A fitted model's guesses for known or invented materials:

Crystal  Method  Remark  Predicted optical gap E_opt from Tauc extrapolation [eV]
a-Ta0.66Sr0.34O1.99  ML-r2SCAN with HSE06's shift  a learned potential made the glass; this method failed a lab check  5.0